Machine-learning estimates, not calculations

At the ML-r2SCAN+rVV10 level, a film of Cmc21 Al4CO4(110) on P-31m CaSb2O6(11-20) shows a work of separation of 2.47 J/m².
At the ML-r2SCAN+rVV10 level, a film of P4/nmm CaHCl(001) on Fm-3m MgO(100) shows a work of separation of 0.27 J/m².
At the ML-r2SCAN+rVV10 level, Cu3Au(111) on HfN(001) (rock salt structure) (remark: this method has passed no lab check, and failed one on pairs that react) shows a work of separation of 2.71 J/m².
According to ML-r2SCAN+rVV10, a film of I4/mmm In(110) on P213 OsSi(100) (remark: this method failed a lab check: work of separation) has a work of separation of 2.52 J/m².
According to ML-r2SCAN+rVV10, Al3Sc(111) on a RuB2(110) substrate (remark: this method has passed no lab check, and failed one on pairs that react) has a work of separation of 3.29 J/m².
According to ML-r2SCAN+rVV10, a film of Amm2 BaTiO3(100) on P-4m2 InGaSb2(001) [zincblende (100)] has a work of separation of 0.77 J/m².
At the ML-r2SCAN+rVV10 level, a film of P2/c LuTaO4(010) on P3121 Te(10-10) shows a work of separation of 0.24 J/m².
According to ML-r2SCAN+rVV10, a film of Pm-3m ZrRh3(111) on Im-3m Ta(110) has a work of separation of 5.23 J/m².
At the ML-r2SCAN+rVV10 level, a film of Cmcm Fe3Al2Si4(010) on Pnma NiGe(001) shows a work of separation of 2.97 J/m².
According to ML-r2SCAN+rVV10, a film of Pm-3m BaMoO3(100) on Pnma YScO3(110) (remark: this method failed a lab check: work of separation) has a work of separation of 1.39 J/m².
According to ML-r2SCAN+rVV10, a film of P63/mmc Er(10-11) on Im-3m Nb(110) has a work of separation of 3.1 J/m².
At the ML-r2SCAN+rVV10 level, a film of Pm-3m YPd3(111) on P63/mmc Re(10-11) shows a work of separation of 4.14 J/m².